Machine-learning estimates, not calculations

wurtzite GaN, S substituting for N with the Ba_Ga substitutional defect as its nearest neighbour by surrogate HSE06 => E_B (neutral) 2.73 eV